amorphous Ge19As6Se75; ML-r²SCAN+D3 (remark: a learned potential made the glass); ΔEf: -0.1 eV/atom
amorphous germanium-antimony-tellurium (17 at.% Ge, 24 at.% Sb and 59 at.% Te); ML-r²SCAN+D3 (remark: a learned potential made the glass); ΔEf: 0.0 eV/atom
amorphous Y58Si42 oxynitride with 9% N; ML-DFT-r2SCAN (remark: a learned potential made the glass); ΔEf: -3.3 eV/atom
a-Y15.7Al14.2Si8.4O61.7; ML-DFT-r2SCAN (remark: a learned potential made the glass); ΔEf: -3.4 eV/atom
amorphous arsenic-antimony-tellurium-selenium (8 at.% As, 17 at.% Sb, 23 at.% Te and 52 at.% Se); ML-r²SCAN+D3 (remark: a learned potential made the glass); ΔEf: 0.0 eV/atom
amorphous Si55Ti45 oxynitride with 14% N; ML-DFT-r2SCAN (remark: a learned potential made the glass); ΔEf: -2.6 eV/atom
amorphous La63As37 oxynitride with 40% N; ML-DFT-r2SCAN (remark: a learned potential made the glass); ΔEf: -2.3 eV/atom
amorphous gallium-germanium-sulfur (9 at.% Ga, 7 at.% Ge and 84 at.% S); ML-r²SCAN+D3 (remark: a learned potential made the glass); ΔEf: -0.1 eV/atom
amorphous germanium-tellurium-sulfur (35 at.% Ge, 10 at.% Te and 55 at.% S); ML-r²SCAN+D3 (remark: a learned potential made the glass); ΔEf: -0.2 eV/atom
amorphous germanium-silicon-antimony-selenium (6 at.% Ge, 3 at.% Si, 26 at.% Sb and 65 at.% Se); ML-r²SCAN+D3 (remark: a learned potential made the glass); ΔEf: -0.2 eV/atom
a-Si18.8Ti8.1Ta5.5O67.6; ML-DFT-r2SCAN (remark: a learned potential made the glass); ΔEf: -2.9 eV/atom
amorphous Sr40La26S22Al12 oxide; ML-DFT-r2SCAN (remark: a learned potential made the glass); ΔEf: -3.2 eV/atom
amorphous As76Mg24 oxide; ML-DFT-r2SCAN (remark: a learned potential made the glass); ΔEf: -2.1 eV/atom
amorphous gallium-silicon-antimony-sulfur (13 at.% Ga, 44 at.% Si, 12 at.% Sb and 31 at.% S); ML-r²SCAN+D3 (remark: a learned potential made the glass); ΔEf: -0.3 eV/atom
a-Sr18.5Al11.6Ta7.6Si2.4O59.8; ML-DFT-r2SCAN (remark: a learned potential made the glass); ΔEf: -3.2 eV/atom
amorphous silicon-selenium-sulfur (15 at.% Si, 27 at.% Se and 58 at.% S); ML-r²SCAN+D3 (remark: a learned potential made the glass); ΔEf: -0.2 eV/atom
amorphous gallium-arsenic alloy (72 at.% Ga and 28 at.% As); ML-r²SCAN+D3 (remark: a learned potential made the glass); ΔEf: -0.4 eV/atom
amorphous Ge15Si10As8Te57Se10; ML-r²SCAN+D3 (remark: a learned potential made the glass); ΔEf: 0.0 eV/atom
amorphous germanium-silicon (86 at.% Ge and 14 at.% Si); ML-r²SCAN+D3 (remark: a learned potential made the glass); ΔEf: -0.2 eV/atom
a-Si18.9Al15.9Ta3O48.6N13.7; ML-DFT-r2SCAN (remark: a learned potential made the glass); ΔEf: -2.5 eV/atom
amorphous germanium-arsenic-tellurium-selenium (12 at.% Ge, 4 at.% As, 38 at.% Te and 46 at.% Se); ML-r²SCAN+D3 (remark: a learned potential made the glass); ΔEf: 0.0 eV/atom
amorphous arsenic-antimony-tellurium (23 at.% As, 8 at.% Sb and 69 at.% Te); ML-r²SCAN+D3 (remark: a learned potential made the glass); ΔEf: 0.1 eV/atom
a-Si20.5Al19.7O38.3N21.5; ML-DFT-r2SCAN (remark: a learned potential made the glass); ΔEf: -2.3 eV/atom
amorphous Si50Al38Y12 oxynitride with 29% N; ML-DFT-r2SCAN (remark: a learned potential made the glass); ΔEf: -2.5 eV/atom